Formula	Symmetry	System	Functional	Result
BiSnTe	P4/nmm	(112) surface	ML-r2SCAN+rVV10	vacuum work function 4.2 eV
SrYCuSe3	P21/m	Sr diffusion via vacancies, ion charge: 2, path: the easiest	ML-HSE06 on a learned potential's paths	migration barrier 1.3 eV